Properties predicted by machine learning for possibly hypothetical materials (not calculations)

melt-quenched amorphous TeO2-La2O3-Ta2O5 (23.9 mol% La2O3 and 21 mol% Ta2O5, balance TeO2)
functional: ML-r2SCAN with HSE06's shift
remark: a learned potential made the glass; this method failed a lab check
predicted Tauc optical gap: 4.07 eV

hafnium tungsten carbide (HfWC2) (R-3m), (11-23)-oriented surface
functional: ML-RPBE
energy of hydrogen adsorption with the revised Perdew–Burke–Ernzerhof (RPBE) functional: -0.28 eV